Within ML-r2SCAN shifted to the HSE06 gap, tetragonal CdSmCuO3Cl (P4/nmm) is found to have a refractive index at 589 nm (E ⊥ c) of 2.30.
Within ML-r2SCAN+rVV10, In(101) on SrMoO3(110) (cubic perovskite structure) (remark: this method failed a lab check) is found to have a work of adhesion (limited to the metal's work of cohesion) of 0.94 J m⁻².
trigonal Ba2Mn3AlIn3Cu (P-3m1) was studied in ML-r²SCAN, where its C44 equals 26.9 GPa.
Within ML-r²SCAN, In8Ga2Bi (C2/m) is found to have a color coordinate L* of 93.9.
tetragonal BaMgGe (P4/nmm) was studied in ML-rev-vdW-DF2, where its electronic density of states at the Fermi level N(E_F) equals 0.086 per eV per atom.
Within ML-r²SCAN, tetragonal PrIrGa5 (P4/mmm) is found to have a C66 of 44.2 GPa.
trigonal lithium hafnium chloride (Li2HfCl6) (P-31m) was studied in ML-r2SCAN+rVV10, where its energy separation between the two highest valence bands equals 0.057 eV.
tetragonal LiCa2CuN2 (P42/mnm) was studied in ML-r²SCAN, where its r2SCAN E_g w/o SOC equals 0.99 eV.
Within ML-r²SCAN, monoclinic cadmium metaphosphate (CdP2O6) (C2/c) is found to have a r2SCAN E_g w/o SOC of 5.04 eV.
Within ML-r²SCAN, Ba3Y2O7 (I4/mmm) is found to have a Debye velocity of 3.23 km/s.
A neutral palladium-site vacancy (VPd) in tetragonal Rh5PdGa4 (P4/mmm) (Pd-rich) was studied in ML-r²SCAN, where its unrelaxed formation energy E_f equals 0.94 eV.
SrIrAs (P213) was studied in ML-r²SCAN, where its Poisson's coefficient ν equals 0.377.
Within ML-r²SCAN, FeRhBeSi (F-43m) is found to have a Fermi-level spin polarization magnitude of 0.0 %.
CdTa2O6 (C222) was studied in ML-r2SCAN+U, where its κ_min equals 1.20 W m⁻¹ K⁻¹.
Within ML-r²SCAN, orthorhombic ordered Mg0.5Zn0.5In (Imm2) is found to have a reflectivity at the dip wavelength of 80.7 %.
Within ML-HSE, trigonal LaThSiO4N (P-3m1) is found to have an electronic polarizability of 14.1 Å³ per formula unit.
orthorhombic AgAu5Ga2 (Immm) was studied in ML-r²SCAN, where its cohesive energy E_c equals 3.25 eV atom⁻¹.
Ce2Ir3Ge5 (Ibam) was studied in ML-r²SCAN, where its C33 equals 220 GPa.
tetragonal HfZrPtAg (P4mm) was studied in ML-r²SCAN, where its reflectance trough wavelength equals 607 nm.
Ga4SnO8(001) (C2/m) with a Ta3I7(001) (Cmce) overlayer, coincidence cell 2 was studied in ML-r2SCAN+rVV10, where its interface dipole equals -0.49 eV.
hexagonal Zr2PdNi2 (P63/mmc) was studied in ML-r²SCAN (remark: probably metallic, and in good metals electrons carry most of the heat), where its κ_min equals 0.90 W m⁻¹ K⁻¹.
orthorhombic Cd2ScGaSe5 (Cmc21) was studied in ML-HSE, where its predicted E_g^dir (with SOC) equals 1.80 eV.
Within ML-r2SCAN+rVV10, the CuPd(110)/Sc2Si2O7(110) (thortveitite structure) interface (remark: this method failed a lab check) is found to have a contact angle of 123 degrees.
Pd2Si(0001) (P-62m) with an YGe(001) (Cmcm) overlayer was studied in ML-r2SCAN+rVV10, where its contact potential difference equals -1.34 eV.
Within ML-r2SCAN with HSE06 band edges, IrTe2 on N-terminated diamond(001) (remark: this method failed a lab check) is found to have a p-SBH of 2.06 eV.
Within ML-HSE, orthorhombic Ca2Tm3ScTe8 (Pmn21) is found to have an electronic polarizability of 74 Å³ per formula unit.
BaMg2P2(10-11) (P-3m1) with a NiGe(101) (Pnma) overlayer was studied in ML-r2SCAN+rVV10, where its interface dipole equals 2.01 eV.
Within ML-r²SCAN, monoclinic W2Pd6Al (C2/m) is found to have a Fermi-level density of states g(E_F) in the presence of SOC of 0.605 per eV per atom.
tetragonal Ge3MgZn2 (P4/mmm) was studied in ML-r²SCAN, where its shear-wave speed c_s equals 1.66 km/s.
Within ML-r2SCAN+rVV10, CuSbAsSe (R-3m) is found to have a reflectance at 633 nm of 29.9 %.
Within ML-r²SCAN, monoclinic Sr9Ta3Ga2BiO22 (P21) is found to have a Θ_D from the first moment of the phonon DOS of 574 K.
Within ML-r2SCAN+U shifted to the HSE06 gap, rhombohedral RaNiPt3O8 (R-3m) is found to have a refractive index for 589 nm light polarised parallel to the c-axis of 2.07.